Estimates, from a fitted model

Columns: ML-estimated direct band gap [electronvolts]; ML-estimated H_V [GPa]
potassium metatitanate is 4.99, 3.22
GeS0.11Se0.89 is 1.25, 1.33
cubic Cd2Si (Fm-3m) is 1.14, 3.06
Cs2AgBiCl4.94I1.06 is 3.07, 0.80
La0.45Bi1.55S3 is 1.33, 1.38
hexagonal silicon monotelluride (P63/mmc) is 1.24, 2.60
BaBiO2 is 2.09, 2.76
Dy4Ho6O15 is 5.89, 8.0
Cr0.15Si0.85S is 1.92, 3.90
HoSI is 3.67, 1.68
HfSiTe3 is 0.90, 1.85
Ba2TaN3 is 2.63, 5.6
Cu0.9Ag0.1In5S8 is 1.63, 2.88
SrCrCuTe3 is 0.59, 1.94
SrAl2FeAgS6 is 1.78, 2.68
rhombohedral YbFe2O3.99Cl0.01 (R-3m) is 1.33, 6.1
PdMnO2 is 1.63, 6.8
NiWS4 is 0.93, 4.60
Zn3SbN is 0.76, 3.33
Fe0.78Cr0.22WO4 is 1.64, 7.0
SrSmCuSe3 is 2.18, 2.21
Rb3Co5Br4 is 1.68, 1.33
EuNaGaS3 is 2.34, 2.14
La1.25Bi0.75S3 is 1.75, 2.11
AgIn0.88Sn0.12O2 (R-3m) is 2.84, 4.59
Ge4P4Ir is 1.71, 10.6
mercury(I) hydride is 2.66, 0.72
Cd3Te2Cl2 (I213) is 3.07, 0.81
MoSe3 is 1.07, 2.03
Bi2PSe2Br5Cl2 is 2.36, 0.71
SbF5 is 6.97, 1.45